Estimates, from a fitted model

Columns: ML-estimated energy gap [eV]; ML-estimated Debye temperature [kelvin]; ML-estimated formation enthalpy [eV/atom]
Ba2.12Eu0.88SnSb2Se8 = 1.2 175 -1.2
TaAg3Te2Se2 = 1.8 142 -0.36
SbS0.2BrO0.8 = 2.5 168 -1.0
SrP3 (strontium phosphide) = 1.2 301 -0.73
ErH3 (erbium hydride) (P-3c1) = 2.5 421 -0.62
CsLi2As = 1.4 220 -0.66
Si0.4OSn0.6 = 1.8 369 -2.0
FeAs2Te = 0.38 280 -0.21
CuInSe0.64S1.36 (I-42d) = 1.3 254 -0.58
Ba0.9Sr2.1MgTa2O9 = 4.4 436 -3.3
CsKLa2S4 (cesium potassium lanthanum sulfide) (Cmcm) = 3.7 237 -2.1
CsTe0.96Ge0.04Br3 = 1.8 118 -1.1
LiCa2PrSe2S2 = 3.1 300 -2.2
Zn0.6Ba0.4Se (zinc barium selenide) = 2.5 235 -1.5
Ce4Na15Sb3Te18 = 1.1 171 -1.1
Sc3Pb4I9Br6O28 = 3.4 206 -1.1